Estimates, from a fitted model

compound | ML-estimated formation enthalpy [eV per atom]
Ce1 Ti13: -0.02
Br1 Cl1 O1 Sn1: -1.25
Na3TeS3N: -0.61
SmHAs4O12: -1.83
Li2 O4 Tm2: -3.28
Br1 Fe3 I6 K1: -0.67
Mn1 S1 Sb1: -0.56
Cl1 O19 Pr1 Sb6 W3: -1.94